Machine-learning estimates, not calculations

Formula  Functional  Remark  Work of separation per unit area [J/m^2]
cubic HfRu (110) on top of NaTl-type LiGa (110)  estimated r2SCAN+rVV10  -  2.9
tetragonal cobalt distannide (101) on top of cubic FeNi$_3$ (111)  estimated r2SCAN+rVV10  -  2.8
Fd-3m LaMg2(100) on R3m GeTe(11-20)  estimated r2SCAN+rVV10  this method failed a lab check: work of separation  2.2
A15 Nb$_3$Au (111) on top of orthorhombic Fe$_3$Al$_2$Si$_4$ (010)  estimated r2SCAN+rVV10  -  4.1
hexagonal Nb$_4$AlC$_3$ (0001) on top of palmierite-type Ba$_3$P$_2$O$_8$ (01$\bar{1}$5)  estimated r2SCAN+rVV10  this method failed a lab check: work of separation  1.2
I4/mcm CoSn2(110) on F-43m BN(110)  estimated r2SCAN+rVV10  this method failed a lab check: work of separation  0.5
hcp osmium (10$\bar{1}$0) on top of α-SnWO$_4$ (010)  estimated r2SCAN+rVV10  this method failed a lab check: work of separation  1.4
Pnma GdScO3(110) on P42/m La2Pd2O5(110)  estimated r2SCAN+rVV10  -  1.7